Surrogate-model predictions

{"compound": "B2 VTc(100) with a cubic TiN(100) overlayer", "method": "ML-predicted r2SCAN+rVV10", "work of separation [J/m²]": 5.38}
{"compound": "orthorhombic SrCaGe(101) with a cubic YH2(111) overlayer", "method": "ML-predicted r2SCAN+rVV10", "remark": "this method failed a lab check: work of separation", "work of separation [J/m²]": 0.99}
{"compound": "Nb(110) bonded to rutile-type GeO2(110)", "method": "ML-predicted r2SCAN+rVV10", "remark": "this method failed a lab check: a work of adhesion's change between two substrates", "work of separation [J/m²]": 2.41}
{"compound": "CsCl-type TmTl(110) with an orthorhombic Nb3B4(101) overlayer", "method": "ML-predicted r2SCAN+rVV10", "work of separation [J/m²]": 2.97}
{"compound": "hexagonal Ti2GaC(10-10) with a B2 TiTc(110) overlayer", "method": "ML-predicted r2SCAN+rVV10", "work of separation [J/m²]": 3.19}
{"compound": "Pt3Sn(111) bonded to LaInO3(010)", "method": "ML-predicted r2SCAN+rVV10", "remark": "this method failed a lab check: a work of adhesion's change between two substrates", "work of separation [J/m²]": 1.95}
{"compound": "rhombohedral RbSmO2(0001) with a wurtz-stannite Cu2ZnSiS4(010) overlayer", "method": "ML-predicted r2SCAN+rVV10", "work of separation [J/m²]": 0.25}
{"compound": "orthorhombic SrCaGe(001) with an anti-ThCr2Si2-type La2BiO2(101) overlayer", "method": "ML-predicted r2SCAN+rVV10", "remark": "this method failed a lab check: work of separation", "work of separation [J/m²]": 1.27}
{"compound": "α-Pt2Si(112) with a FeB-type ZrGe(001) overlayer", "method": "ML-predicted r2SCAN+rVV10", "work of separation [J/m²]": 2.65}
{"compound": "tetragonal ThOTe(001) with a hexagonal Y5Ge3(10-10) overlayer", "method": "ML-predicted r2SCAN+rVV10", "remark": "this method failed a lab check: work of separation", "work of separation [J/m²]": 1.23}
{"compound": "1T-PtTe2(0001) with a tetragonal InBi(001) overlayer", "method": "ML-predicted r2SCAN+rVV10", "work of separation [J/m²]": 0.38}
{"compound": "fcc Pt(111) with a B2 TiTc(100) overlayer", "method": "ML-predicted r2SCAN+rVV10", "work of separation [J/m²]": 5.3}